Calculated results with some random noise added

Calculations on N_O-Al_Si in sinoite (N2OSi2) with approximate HSE06 yield a binding energy (positive if they attract) (Al_Si(-1) + N_O(0) → Al_Si–N_O(-1)) of -0.59 eV.

Calculations on As on Si's site next to interstitial N in 4H-SiC [P63mc] with approximate HSE06 yield a transition level below conduction band (+1/0) of 1.35 eV.

Calculations on Mn_Ga-F_N in wurtzite GaN with approximate HSE06 yield a transition level above valence band (+1/-1) of 2.72 eV.

With approximate HSE06, we obtain for H_i-Te_As in zinc-blende AlAs (remark: Te_As–H_i(+2) is lower with its parts further apart) a binding energy (positive if they attract) (Fermi level at the valence band's top) of -0.62 eV.

Calculations on Zr on Al's site next to Zr on Al's site in wurtzite AlN [P63mc] with approximate HSE06 yield a binding energy (positive if they attract) (Zr_Al(0) + Zr_Al(+1) → Zr_Al–Zr_Al(+1)) of 0.53 eV.

Calculations on V_Hf-Sn_Hf in baddeleyite-type HfO2 with approximate HSE06 (remark: the host may rearrange around Sn_Hf–v_Hf(-2); Sn_Hf–v_Hf can rearrange into a lower defect; the host may rearrange around v_Hf(-2)) yield a binding energy (positive if they attract) (Sn_Hf(0) + v_Hf(-2) → Sn_Hf–v_Hf(-2)) of 0.02 eV.

With approximate r²SCAN, we obtain for Ge-vacancy-assisted migration of Ge-site Te in diamond-cubic Ge [Fd-3m] (q = -2) a migration barrier (in all three dimensions) of 1.79 eV.

Calculations on Co-vacancy-assisted migration of Co-site Au in hcp Co [P63/mmc] with approximate r²SCAN yield a migration barrier (in all three dimensions) of 1.44 eV.

Calculations on Al-vacancy-assisted migration of Al-site Ag in fcc Al [Fm-3m] with approximate r²SCAN yield a migration barrier (in all three dimensions) of 0.8 eV.

Calculations on F on O's site next to interstitial F in alpha-quartz SiO2 [P3221] with approximate HSE06 (remark: the host may rearrange around F_O(0); F_i can rearrange into a lower defect) yield a binding energy (positive if they attract) (between neutral defects) of 6.75 eV.

With approximate HSE06, we obtain for Fe_Ga-C_O in β-Ga2O3 [C2/m] a transition level above valence band (0/-1) of 3.49 eV.

With approximate HSE06, we obtain for Y_Al-Hf_Al in α-Al2O3 [R-3c] (remark: some electrons of Hf_Al–Y_Al(-2) may be the host's own) a transition level above valence band (-1/-2) of 7.32 eV.

Calculations on V_O-N_O in monoclinic O2Zr with approximate HSE06 yield a binding energy (positive if they attract) (N_O(-1) + v_O(+2) → N_O–v_O(+1)) of 0.61 eV.

Calculations on C migration by the interstitial mechanism in BAs [F-43m] (zinc-blende, charge -2) with approximate r²SCAN yield a migration barrier (at least along [0 0 1]) of 1.31 eV.

Calculations on V_As-C_As in zinc-blende AsGa [F-43m] with approximate HSE06 (remark: v_As can rearrange into a lower defect) yield a binding energy (positive if they attract) (C_As(-1) + v_As(+1) → C_As–v_As(0)) of 0.58 eV.

Calculations on Si_B-Mg_B in c-BN with approximate HSE06 yield a binding energy (positive if they attract) (Fermi level at mid-gap) of 0.64 eV.

Calculations on C_La in hexagonal La2O3 [P-3m1] with approximate HSE06 (remark: C_La(-3) can rearrange into a lower defect; C_La can rearrange into a lower defect; the host may rearrange around C_La(-3)) yield a transition level above valence band (+1/-3) of 3.94 eV.

Calculations on B migration by the interstitial mechanism in ZnS [F-43m] (zinc-blende, charge +3) with approximate HSE06 yield a migration barrier (in all three dimensions) of 1.62 eV.

With approximate HSE06, we obtain for V_In-Si_Ga in GaInO4Zn [P2/m] (alloy with ordered site occupancy) (remark: Si_Ga–v_In(+2) can rearrange into a lower defect; the host may rearrange around Si_Ga–v_In(+2); a lower state of Si_Ga–v_In(+2) may be missing; Si_Ga–v_In(+1) can rearrange into a lower defect; the host may rearrange around Si_Ga–v_In(+1); Si_Ga–v_In can rearrange into a lower defect) a transition level below conduction band (+2/+1) of 2.72 eV.

Calculations on H_i-V_Si in hafnon (HfO4Si) with approximate HSE06 (remark: the host may rearrange around v_Si–H_i(0)) yield a transition level above valence band (0/-3) of 2.75 eV.

Calculations on V_O-C_O in HfO4Zr [Pc] (alloy with ordered site occupancy) with approximate HSE06 (remark: the host may rearrange around C_O–v_O(+8); C_O–v_O(+8) may not be converged; the host may rearrange around C_O(+6); C_O(+6) may not be converged) yield a binding energy (positive if they attract) (Fermi level at the host's own trapped hole's level) of -0.21 eV.

With approximate HSE06, we obtain for C on S's site next to Se on S's site in 2H-MoS2 [P63/mmc] (remark: C_S–Se_S(-1) has its parts in two layers; C_S–Se_S(-2) has its parts in two layers) a transition level above valence band (-1/-2) of 0.94 eV.

With approximate HSE06, we obtain for Si on Sc's site next to a vacancy of Sc in cubic Sc2O3 [Ia-3] (remark: the host may rearrange around Si_Sc–v_Sc(+3); the host may rearrange around Si_Sc–v_Sc(+2)) a transition level above valence band (+3/+2) of 0.48 eV.

Calculations on C on S's site next to Nb on W's site in 2H-WS2 [P63/mmc] with approximate HSE06 yield a binding energy (positive if they attract) (between neutral defects) of -0.14 eV.